{"compound": "GaNb3O9", "space_group": "#26", "system": "H_i defect", "method": "an ML model of the study of a defect (r2SCAN, against HSE06's band edges)", "remark": "further charges may be stable", "defect's formation energy in mid-gap, under the growth that favours it [eV]": -0.74}